Neural-network predictions for possibly hypothetical materials:

Formula; Space group; Functional; Modulus of rigidity (G) [GPa]
Ba4EuPt3O12; C2/m; ML-r2SCAN; 38